{"compound": "V4Hf3Ir intermetallic", "space_group": "Pmmm", "method": "ML-r²SCAN", "CIELAB lightness L*": 79}
{"compound": "TiCu2Ag intermetallic", "space_group": "P4/mmm", "method": "ML-r²SCAN", "CIELAB lightness L*": 78}
{"compound": "Zr5Sn3S", "space_group": "P63/mcm", "method": "ML-r²SCAN", "CIELAB lightness L*": 75}
{"compound": "ordered ScIn0.5Ga1.5", "space_group": "Fmmm", "method": "ML-r²SCAN", "CIELAB lightness L*": 78}